Predictions of a model fitted to DFT for known or invented materials (not simulated directly):

When MgTiNi2Bi2 [I-42d] is calculated with ML-DFT-r2SCAN (remark: without LO-TO splitting), the ω_max(Γ) is 252 cm⁻¹.

We ran ML-r²SCAN with HSE06's shift on amorphous 37.3Al2O3-50.7WO3-11.9La2O3 (mol%) (remark: a learned potential made the glass; this method failed a lab check) and found that its predicted Eg (Tauc) is 4.4 eV.